# Surrogate-model predictions for materials that may not exist (not simulated directly)

We ran ML-r²SCAN+rVV10 on B₈H₄MnN₄NiS₄ (P4₂/mmc) and found that its second-order elastic constant C11 is 210 GPa.

We ran ML-DFT-r2SCAN on Ag₄Sb₄Zr₃ (I-42m) and found that its second-order elastic constant C11 is 129 GPa.

When GeInMg₂Rh (I4mm) is calculated with ML-DFT-r2SCAN, the second-order elastic constant C11 is 121 GPa.

When CeO₄Sr₂ (Fd-3m) is calculated with ML-DFT-r2SCAN, the second-order elastic constant C11 is 151 GPa.

We ran ML-r²SCAN+rVV10 on C₁₃H₁₂Cl₂Hf₄OPb (P-1) and found that its second-order elastic constant C11 is 62 GPa.

When Al₄CaIr (Pmma) is calculated with ML-DFT-r2SCAN, the second-order elastic constant C11 is 160 GPa.

When Ag₅Al₄Ca₆Ge₂₀Ni₆Pt₉ (P-31m) is calculated with ML-DFT-r2SCAN, the second-order elastic constant C11 is 181 GPa.

We ran ML-DFT-r2SCAN on N₃Ti₅Y₂ (R-3m) and found that its second-order elastic constant C11 is 267 GPa.

When C₁₀H₁₂N₂NiO₆S₂ (P-1) is calculated with ML-r²SCAN+rVV10, the second-order elastic constant C11 is 41 GPa.

When Co₈LaPRh₄Sn (R3m) is calculated with ML-DFT-r2SCAN, the second-order elastic constant C11 is 259 GPa.

When As₄PdTe₈Ti₈ (R3m) is calculated with ML-DFT-r2SCAN, the second-order elastic constant C11 is 112 GPa.

When Pt2TeSe4 (Pm) is calculated with ML-r²SCAN+rVV10, the second-order elastic constant C11 is 81 GPa.

We ran ML-DFT-r2SCAN on AgAu₂InZn₂ (P1) and found that its second-order elastic constant C11 is 132 GPa.

We ran ML-DFT-r2SCAN on Pd2PbBi (Cmc21) and found that its second-order elastic constant C11 is 127 GPa.

We ran ML-DFT-r2SCAN on AuBaCuSr₂ (I-4m2) and found that its second-order elastic constant C11 is 38 GPa.

We ran ML-DFT-r2SCAN on CFe₂Ta (I4/mmm) and found that its second-order elastic constant C11 is 357 GPa.

When H₅K₄Sc (Immm) is calculated with ML-DFT-r2SCAN, the second-order elastic constant C11 is 30 GPa.

When AsFe₂Mn₃O₃P₂Y (P4/nmm) is calculated with ML-DFT-r2SCAN, the second-order elastic constant C11 is 183 GPa.

When B₂Ni₂Sm (I4/mmm) is calculated with ML-DFT-r2SCAN, the second-order elastic constant C11 is 280 GPa.

When CaGe₂LaNi₂ (P6₃/mmc) is calculated with ML-DFT-r2SCAN, the second-order elastic constant C11 is 145 GPa.

When MgAl2SnN4 (Pc) is calculated with ML-r²SCAN+rVV10, the second-order elastic constant C11 is 302 GPa.

When Sr2InCo (P21/m) is calculated with ML-DFT-r2SCAN, the second-order elastic constant C11 is 46 GPa.

We ran ML-DFT-r2SCAN on GaNbOs₂ (Fm-3m) and found that its second-order elastic constant C11 is 438 GPa.

When Sr2Au4In3Ge (P-4m2) is calculated with ML-DFT-r2SCAN, the second-order elastic constant C11 is 89 GPa.

We ran ML-DFT-r2SCAN on GaNi₂Pd₂ (P4/mbm) and found that its second-order elastic constant C11 is 246 GPa.

When Hf₅MnZn₄ (P4/mmm) is calculated with ML-DFT-r2SCAN, the second-order elastic constant C11 is 192 GPa.

We ran ML-DFT-r2SCAN on Fe₄Hf₉Zr₃ (I4/mmm) and found that its second-order elastic constant C11 is 186 GPa.

When F₇MoTl₄ (C2/m) is calculated with ML-r²SCAN+U, the second-order elastic constant C11 is 37 GPa.

When Co2MgSe2 (Pnnm) is calculated with ML-DFT-r2SCAN, the second-order elastic constant C11 is 111 GPa.

We ran ML-DFT-r2SCAN on Sc5Ni4As (P4/mmm) and found that its second-order elastic constant C11 is 172 GPa.

We ran ML-r²SCAN+rVV10 on F₈Hg₂K₂Pd (C2/m) and found that its second-order elastic constant C11 is 63 GPa.

We ran ML-DFT-r2SCAN on Ac₅Ge₃K₃O₇ (P6₃/mcm) and found that its second-order elastic constant C11 is 106 GPa.